{"formula": "orthorhombic Ca6Ag2In", "sg": "Fmmm", "xc": "ML-r2SCAN meta-GGA", "predicted band gap [eV]": 0.00}
{"formula": "trigonal BiSbS", "sg": "P3m1", "case": "(10-12) surface plane", "xc": "ML-RPBE", "RPBE adsorption energy of O [eV]": 0.98}
{"formula": "tetragonal PbMnO4", "sg": "I4_1/a", "xc": "ML-r2SCAN meta-GGA", "effective hole mass [m_0]": 3.5}
{"formula": "orthorhombic Er3AlS6", "sg": "Cmc2_1", "xc": "ML-r2SCAN meta-GGA", "effective mass of electrons [m_0]": 0.85}
{"formula": "triclinic InTi7NbSi15O48", "sg": "P1", "xc": "ML-r2SCAN meta-GGA", "εs": 9.3}
{"formula": "71.6TiO2–13.6Al2O3–14.8BaO glass (mol%)", "xc": "ML-r2SCAN meta-GGA", "remark": "a learned potential made the glass", "static relative permittivity": 19.8}
{"formula": "NdNiAu3", "sg": "I4mm", "xc": "ML-r2SCAN meta-GGA", "remark": "4f levels left out", "predicted band gap [eV]": 0.00}
{"formula": "monoclinic OsSe2Br12", "sg": "C2/m", "case": "(13-4) surface plane, from the bulk band edges", "xc": "ML-r²SCAN+rVV10", "ionisation energy [eV]": 6.24}
{"formula": "Ti9W2O24", "sg": "P21", "case": "at 300 K", "xc": "ML-r²SCAN+U", "κ_lat without phonon-isotope scattering [W m-1 K-1]": 2.63}
{"formula": "GeAs2Cs4", "sg": "R-3m", "xc": "ML-r²SCAN+D4", "formation energy [eV atom⁻¹]": -0.52}
{"formula": "orthorhombic RbSbS3", "sg": "Pnma", "case": "Sb-on-Rb antisite (Sb_Rb), at the chemical potential limit most favorable to the defect", "xc": "ML-r²SCAN+rVV10 with HSE06 band edges", "remark": "further charges may be stable", "formation energy with the Fermi level at midgap [eV]": 0.67}
{"formula": "amorphous Ga19Se81", "xc": "ML-r²SCAN+D3", "remark": "a learned potential made the glass", "form. energy [eV atom⁻¹]": -0.20}
{"formula": "interface of CdZnO (Cd content 25%) with InAlN (In content 37.5%) on a (10−10) In0.1875Ga0.8125N substrate", "xc": "ML-HSE06+SOC", "remark": "this method failed a lab check", "Ec(In0.375Al0.625N) - Ec(Cd0.25Zn0.75O) [eV]": 0.52}
{"formula": "triclinic Hf8Zr8C12Li9", "sg": "P-1", "case": "(-211) surface plane", "xc": "an ML model of the study of adsorption in HSE06 (starting from r²SCAN's structures)", "HSE06 adsorption energy of OH [eV]": -2.45}
{"formula": "Co(0001) coating on N-terminated Ta2N(−12−11)", "xc": "ML-r²SCAN+rVV10", "remark": "this method failed a lab check", "separation work [J/m2]": 3.65}
{"formula": "trigonal ordered Hg0.2Zn0.8S", "sg": "P3m1", "case": "(01-17) surface plane", "xc": "ML-r2SCAN meta-GGA", "ionisation energy [eV]": 6.00}
{"formula": "triclinic Y2Co17H3", "sg": "P-1", "xc": "ML-r2SCAN meta-GGA", "predicted band gap [eV]": 0.00}
{"formula": "cubic ordered Mg0.25Zn0.75S", "sg": "P-43m", "case": "(100) surface plane, from the bulk band edges", "xc": "ML-r2SCAN meta-GGA", "ionisation energy [eV]": 6.04}
{"formula": "triclinic Li4InSnP2H3S4", "sg": "P-1", "case": "(1-12) surface plane", "xc": "ML-r2SCAN meta-GGA", "ionisation energy [eV]": 5.52}
{"formula": "tetragonal La2MgO4", "sg": "I4/mmm", "xc": "ML-HSE06 hybrid DFT", "high-frequency dielectric constant": 4.16}
{"formula": "CaYPtZn", "sg": "Amm2", "case": "(010) surface", "xc": "ML-r2SCAN meta-GGA", "surface energy [J/m2]": 0.87}
{"formula": "In0.375Al0.625N/Al0.0625Ga0.9375N on GaN(0001)", "xc": "ML-HSE06+SOC", "remark": "this method failed a lab check", "Ev(In0.375Al0.625N) - Ev(Al0.0625Ga0.9375N) [eV]": 0.13}
{"formula": "orthorhombic CaZn2GeSO8", "sg": "Amm2", "xc": "ML-HSE06 hybrid DFT", "high-frequency dielectric constant": 2.95}
{"formula": "Ir3Pt/Al2O3", "xc": "ML-r2SCAN meta-GGA", "remark": "a learned potential made the glass", "unrelaxed W_sep [J/m2]": 1.34}
{"formula": "monoclinic YSc2Ta9N18", "sg": "Cm", "case": "for T = 300 K", "xc": "ML-r2SCAN meta-GGA", "κ_lat without phonon-isotope scattering [W m-1 K-1]": 4.7}
{"formula": "La0.7Ba0.3O1.35/GaN", "xc": "ML-r²SCAN with hybrid band edges", "remark": "a learned potential made the glass; this method failed a lab check", "conduction-band offset ΔEc (barrier for electrons) [eV]": 1.42}
{"formula": "BaYbHf2O6", "sg": "Pmn21", "xc": "ML-HSE06 hybrid DFT", "predicted band gap [eV]": 1.90}
{"formula": "rhombohedral Li2PdTeO6", "sg": "R3", "xc": "ML-r2SCAN meta-GGA", "high-frequency dielectric constant": 5.31}
{"formula": "CaZnOF2", "sg": "Cmcm", "xc": "ML-r²SCAN+U", "shear modulus of elasticity [GPa]": 39.7}
{"formula": "tetragonal AgGaSi2P4", "sg": "I-4", "xc": "ML-r²SCANh", "εs": 11.5}
{"formula": "orthorhombic Ca2Ge5N8", "sg": "Pmn2_1", "xc": "ML-r2SCAN meta-GGA", "effective mass of electrons [m_0]": 0.30}
{"formula": "amorphous Al78Co22 oxide", "xc": "ML-r²SCAN+rVV10", "remark": "a learned potential made the glass", "energy of formation from the elements [eV atom⁻¹]": -2.95}